Rough figures, taken from calculations and perturbed at random

formula; space group; system; theory; remark; result
crystalline InGaZnO4, with Ga and Zn ordered in rows; -; one Sn atom in place of a host Ga atom and one F atom in place of a host O atom on neighbouring sites; approximate HSE06; -; +2/0 level, VBM-referenced 2.51 eV
4H-SiC; -; complex of one Cl atom in place of a host C atom and one O atom in an interstitial position at nearest-neighbour separation; approximate HSE06; -; transition level above valence band (+1/0) 2.63 eV
bixbyite In2O3; -; one F atom in place of a host O atom adjacent to a vacancy on the In sublattice; approximate HSE06; "the host may rearrange around F_O–v_In(+2); the host may rearrange around F_O–v_In(+1)"; +2/+1 thermodynamic level (from VBM) 0.54 eV
low quartz (SiO2); -; 1NN complex of a single B atom replacing Si with the Zr_Si substitutional defect; approximate HSE06; the host may rearrange around B_Si–Zr_Si(+1); ε(+1/0) − E_V 0.47 eV
baddeleyite-type HfO2; -; nearest-neighbour configuration of one O atom in an interstitial position and O at an interstitial site; approximate HSE06; O_i–O_i(-4) may not be converged; thermodynamic -2/-4 level above the valence band 2.79 eV
cubic Y2O3; -; complex of nitrogen replacing an oxygen atom and a vacancy on the oxygen site; approximate HSE06; -; thermodynamic -1/-2 level above the valence band 5.7 eV
CaF2; Fm-3m; La on the Ca sublattice immediately neighbouring La substituting for Ca; approximate HSE06; "the host may rearrange around La_Ca–La_Ca(-1); the host may rearrange around La_Ca–La_Ca(-2)"; energy of the -1/-2 transition above the valence band top 9.59 eV
β-Si3N4; -; C-on-Si substitution adjacent to a single Ge atom replacing Si; approximate HSE06; -; thermodynamic charge transition level (+1/0) from the valence band 0.42 eV
CuAu-I ordered InGaAs2; P-4m2; As vacancy as a nearest neighbour of a single Si atom replacing Ga, an ordered alloy; approximate HSE06; -; thermodynamic charge transition level (+1/0) from the valence band -0.01 eV
rhombohedral LaAlO3; -; nearest-neighbour configuration of an interstitial H atom and substitutional Sr on the La site; approximate HSE06; -; transition level above valence band (0/-2) 4.4 eV
wurtzite GaN; P63mc; Cd on Ga's site next to a vacancy of Ga; approximate HSE06; "Cd_Ga–v_Ga(0) can rearrange into a lower defect; the host may rearrange around Cd_Ga–v_Ga(0); Cd_Ga–v_Ga can rearrange into a lower defect"; ε(0/-2) − E_V 1.95 eV
ZrSiO4; I41/amd; one Al atom in place of a host Si atom and a single F atom replacing O on neighbouring sites; approximate HSE06; -; +1/0 thermodynamic level (from VBM) 0.26 eV
monoclinic ZrO2; -; Ta_Zr substitution; approximate HSE06; -; (+1/0) level measured from the valence band maximum 4.91 eV
wurtzite AlN; -; C occupying one N site as a nearest neighbour of the Si-on-Al substitution; approximate HSE06; -; +2/+1 thermodynamic level (from VBM) 0.15 eV
bulk hexagonal BN; -; substitutional C on the N sublattice; approximate HSE06; -; position of the +1/0 level above the VBM 0.56 eV
α-Al2O3; -; nearest-neighbor pair of the aluminum vacancy and a zinc atom occupying an aluminum site; approximate HSE06; Zn_Al–v_Al can rearrange into a lower defect; energy of the -1/-2 transition above the valence band top 1.85 eV
diamond cubic Si; Fd-3m; Pt on Si's site; approximate HSE06; -; +2/+1 ionization level above the VBM 0.5 eV
zinc-blende InP; -; Zn-on-In substitution as a nearest neighbour of Zn substituting for In; approximate HSE06; the host may rearrange around Zn_In–Zn_In(0); E(0/-2) − E_VBM 0.63 eV
hexagonal La2O3; -; Hf_La-Zr_La complex; approximate HSE06; a level of Hf_La–Zr_La(-1) may be missing; transition level for 0/-1 relative to the VBM 5.95 eV
hafnon, HfSiO4; -; F_O-Ti_Hf complex; approximate HSE06; -; location of ε(-1/-3) above the valence band edge 6.63 eV
rutile TiO2; -; F_O-F_O complex; approximate HSE06; sensitive to the host's soft mode; thermodynamic charge transition level (+2/0) from the valence band 3.07 eV
HfZrO4; Pc; complex of one F atom in place of a host O atom and the La_Hf substitutional defect at nearest-neighbour separation, an ordered alloy; approximate HSE06; -; energy of the -1/-2 transition above the valence band top 5.51 eV
β-Ga2O3; -; Si on Ga's site next to Ti on Ga's site; approximate HSE06; -; ε(+2/+1) − E_V 2.92 eV
bulk 2H-MoS2; -; H atom at an interstitial site beside a Cl atom occupying a S site; approximate HSE06; -; +2/0 ionization level above the VBM 0.14 eV